Machine-learning estimates, not calculations

| Formula | Theory | W_sep [J m-2] |
|---|---|---|
| cubic Pd(110) on an orthorhombic Ru5Si3(110) substrate | ML-r2SCAN+rVV10 | 4.61 |
| orthorhombic Cu2GeTe3(101) on a rhombohedral PdCoO2(0001) substrate | ML-r2SCAN+rVV10 | 2.82 |